ML-HSE06 + spin-orbit coupling predicts that the In₀.₀₆₂₅Ga₀.₉₃₇₅As₀.₈₁₂₅P₀.₁₈₇₅–Al₀.₇₅Ga₀.₂₅As₀.₈₇₅Sb₀.₁₂₅ heterointerface on In₀.₃₇₅Al₀.₆₂₅As₀.₃₇₅P₀.₆₂₅(110) (remark: this method failed a lab check) has an electron barrier from the first layer into the second of 0.28 eV. ML-HSE06 + spin-orbit coupling gives the Cd₀.₃₁₂₅Zn₀.₆₈₇₅Se–Ga₀.₆₈₇₅In₀.₃₁₂₅P heterointerface on Zn₀.₈₇₅Cd₀.₁₂₅Se(001) (remark: this method failed a lab check) an electron barrier from the first layer into the second of 0.38 eV. ML-HSE06 + spin-orbit coupling predicts that the Ga₀.₈₁₂₅Al₀.₁₈₇₅N–Al₀.₇₅In₀.₂₅N heterointerface on AlN(0001) (remark: this method failed a lab check) has an electron barrier from the first layer into the second of -0.28 eV. ML-HSE06 + spin-orbit coupling gives the Ga₀.₃₇₅Al₀.₆₂₅N–In₀.₀₆₂₅Al₀.₃₇₅Ga₀.₅₆₂₅N heterointerface on AlN(0001) (remark: this method failed a lab check) an electron barrier from the first layer into the second of -0.59 eV. ML-HSE06 + spin-orbit coupling predicts that the Ge₀.₆₂₅Si₀.₃₇₅–In₀.₅Al₀.₁₈₇₅Ga₀.₃₁₂₅P heterointerface on GaAs(001) (remark: this method failed a lab check) has an electron barrier from the first layer into the second of 0.36 eV. ML-HSE06 + spin-orbit coupling gives the GaP₀.₀₆₂₅As₀.₉₃₇₅–In₀.₁₂₅Al₀.₂₅Ga₀.₆₂₅As heterointerface on GaAs(110) (remark: this method failed a lab check) an electron barrier from the first layer into the second of 0.11 eV. ML-HSE06 + spin-orbit coupling predicts that the Ga₀.₅₆₂₅Al₀.₄₃₇₅N–In₀.₂₅Al₀.₆₈₇₅Ga₀.₀₆₂₅N heterointerface on GaN(101̄0) (remark: this method failed a lab check) has an electron barrier from the first layer into the second of -0.43 eV. ML-HSE06 + spin-orbit coupling gives the In₀.₅₆₂₅Al₀.₄₃₇₅As₀.₃₁₂₅Sb₀.₆₈₇₅–Al₀.₄₃₇₅In₀.₅₆₂₅Sb heterointerface on In₀.₀₆₂₅Ga₀.₉₃₇₅Sb(001) (remark: this method failed a lab check) an electron barrier from the first layer into the second of 0.34 eV. ML-HSE06 + spin-orbit coupling gives the Al₀.₆₂₅In₀.₃₇₅P–ZnSe heterointerface on GaAs(110) (remark: this method failed a lab check) an electron barrier from the first layer into the second of -0.08 eV. ML-HSE06 + spin-orbit coupling gives the Al₀.₈₁₂₅In₀.₁₈₇₅P–In₀.₇₅Al₀.₁₂₅Ga₀.₁₂₅P heterointerface on GaAs(001) (remark: this method failed a lab check) an electron barrier from the first layer into the second of 0.16 eV. ML-HSE06 + spin-orbit coupling predicts that the Ga₀.₅In₀.₅As–GaSb₀.₈₁₂₅As₀.₁₈₇₅ heterointerface on In₀.₃₇₅Al₀.₆₂₅As(001) (remark: this method failed a lab check) has an electron barrier from the first layer into the second of 0.70 eV. ML-HSE06 + spin-orbit coupling predicts that the AlSb₀.₈₇₅As₀.₁₂₅–In₀.₈₁₂₅Al₀.₁₈₇₅As₀.₇₅Sb₀.₂₅ heterointerface on InAs(001) (remark: this method failed a lab check) has an electron barrier from the first layer into the second of -1.04 eV. ML-HSE06 + spin-orbit coupling predicts that the Ga₀.₀₆₂₅Al₀.₉₃₇₅P–AlP₀.₆₈₇₅As₀.₃₁₂₅ heterointerface on GaP(001) (remark: this method failed a lab check) has an electron barrier from the first layer into the second of -0.02 eV. ML-HSE06 + spin-orbit coupling gives Si0.75Ge0.25/Si0.875Ge0.0625Sn0.0625 on Si0.75Ge0.25(001) (remark: this method failed a lab check) an electron barrier from the first layer into the second of -0.05 eV. ML-HSE06 + spin-orbit coupling predicts that the Ga₀.₀₆₂₅Al₀.₉₃₇₅Sb–In₀.₃₁₂₅Ga₀.₆₈₇₅P₀.₁₂₅Sb₀.₈₇₅ heterointerface on InAs(001) (remark: this method failed a lab check) has an electron barrier from the first layer into the second of -0.60 eV. ML-HSE06 + spin-orbit coupling predicts that the AlSb₀.₀₆₂₅P₀.₉₃₇₅–Ga₀.₂₅Al₀.₇₅P heterointerface on AlP(001) (remark: this method failed a lab check) has an electron barrier from the first layer into the second of 0.18 eV.